{"compound": "La4Ce2Ti9Fe3 intermetallic", "space_group": "Imm2", "method": "ML-r2SCAN", "free-carrier plasma frequency [eV]": 1.8}
{"compound": "CoPdPt2 intermetallic", "space_group": "R3m", "method": "ML-r2SCAN", "free-carrier plasma frequency [eV]": 6.8}
{"compound": "ordered Fe2AuGe0.5Si0.5", "space_group": "P-4m2", "method": "ML-r2SCAN", "free-carrier plasma frequency [eV]": 4.7}
{"compound": "calcium lanthanum silicide (CaLaSi2)", "space_group": "Amm2", "method": "ML-r2SCAN", "free-carrier plasma frequency [eV]": 2.5}
{"compound": "Sc5Ge2Te2", "space_group": "Cmce", "method": "ML-r2SCAN", "plasma energy ħω_p (r2SCAN) [eV]": 1.7}
{"compound": "Tm5MgIn3 intermetallic", "space_group": "P6_3/mcm", "method": "ML-r2SCAN", "free-carrier plasma frequency [eV]": 2.3}
{"compound": "Ti3Ge2Mo4Rh3", "space_group": "P-6m2", "method": "ML-r2SCAN", "free-carrier plasma frequency [eV]": 2.9}
{"compound": "ScIrAu2", "space_group": "P4/mmm", "method": "ML-r2SCAN", "free-carrier plasma frequency [eV]": 3.0}
{"compound": "SrAg4Al9 intermetallic", "space_group": "I4/mcm", "method": "ML-r2SCAN", "free-carrier plasma frequency [eV]": 4.1}
{"compound": "La8Ir5Pd intermetallic", "space_group": "I-4", "method": "ML-r2SCAN", "free-carrier plasma frequency [eV]": 2.1}
{"compound": "Y2Ag5Cu5 intermetallic", "space_group": "Pmmm", "method": "ML-r2SCAN", "free-carrier plasma frequency [eV]": 5.3}
{"compound": "LaNi4Sn6 intermetallic", "space_group": "P6/m", "method": "ML-r2SCAN", "free-carrier plasma frequency [eV]": 3.3}
{"compound": "La9Sb4Te4", "space_group": "I4mm", "method": "ML-r²SCAN+rVV10", "free-carrier plasma frequency [eV]": 3.0}
{"compound": "Cr2NiRh6", "space_group": "Fmmm", "method": "ML-r2SCAN", "free-carrier plasma frequency [eV]": 4.7}
{"compound": "Sc4Pd5Ag intermetallic", "space_group": "P4/mmm", "method": "ML-r2SCAN", "free-carrier plasma frequency [eV]": 5.1}
{"compound": "strontium cobalt copper germanide (SrCoCuGe2)", "space_group": "P4mm", "method": "ML-r2SCAN", "free-carrier plasma frequency [eV]": 3.6}
{"compound": "OYNi4", "space_group": "F-43m", "method": "ML-r2SCAN", "free-carrier plasma frequency [eV]": 2.6}
{"compound": "V2Cr3Pd intermetallic", "space_group": "R-3m", "method": "ML-r2SCAN", "free-carrier plasma frequency [eV]": 2.7}
{"compound": "ScFeRuIr intermetallic", "space_group": "Pmmm", "method": "ML-r2SCAN", "free-carrier plasma frequency [eV]": 4.4}
{"compound": "scandium tin sulfide (Sc7SnS5)", "space_group": "Cmcm", "method": "ML-r2SCAN", "free-carrier plasma frequency [eV]": 2.4}
{"compound": "PtAuAl intermetallic", "space_group": "I4mm", "method": "ML-r2SCAN", "free-carrier plasma frequency [eV]": 7.5}
{"compound": "Sr3PdGa3", "space_group": "C2/m", "method": "ML-r2SCAN", "free-carrier plasma frequency [eV]": 2.8}
{"compound": "Ba6NiPt2 intermetallic", "space_group": "C2/m", "method": "ML-r²SCAN+rVV10", "free-carrier plasma frequency [eV]": 2.2}
{"compound": "Sc12In9Si2Sn", "space_group": "P2_1/m", "method": "ML-r2SCAN", "free-carrier plasma frequency [eV]": 2.1}
{"compound": "LaMgIrAg", "space_group": "F-43m", "method": "ML-r2SCAN", "free-carrier plasma frequency [eV]": 4.8}
{"compound": "NbV5Fe6 intermetallic", "space_group": "Cmmm", "method": "ML-r2SCAN", "free-carrier plasma frequency [eV]": 4.4}
{"compound": "BaRhSn2Ge", "space_group": "I4mm", "method": "ML-r2SCAN", "free-carrier plasma frequency [eV]": 3.9}
{"compound": "Ag7Zn3", "space_group": "P63mc", "method": "ML-r2SCAN", "free-carrier plasma frequency [eV]": 6.8}
{"compound": "MgZr11Sc2Co23", "space_group": "R-3m", "method": "ML-r2SCAN", "free-carrier plasma frequency [eV]": 2.0}
{"compound": "BaSrAl intermetallic", "space_group": "P4/nmm", "method": "ML-r2SCAN", "free-carrier plasma frequency [eV]": 2.5}
{"compound": "titanium niobium boride (TiNbB3)", "space_group": "Cmcm", "method": "ML-r2SCAN", "free-carrier plasma frequency [eV]": 3.9}
{"compound": "sodium gadolinium germanide (NaGdGe)", "space_group": "P-62m", "method": "ML-r2SCAN", "free-carrier plasma frequency [eV]": 0.4}